Estimates from a network trained on simulations for known or invented materials

[ML-r2SCAN+U] Mn₃WO₆ (R3̄, No. 148): predicted least direct gap = 2.00 eV